Rough figures, taken from calculations and perturbed at random

approximate HSE06 predicts that Mg on Zr's site next to a vacancy of O in monoclinic ZrO2 (space group P21/c) (remark: the host may rearrange around Mg_Zr–v_O(+2)) has a transition level ε(0/2+) measured from the VBM of 0.69 eV.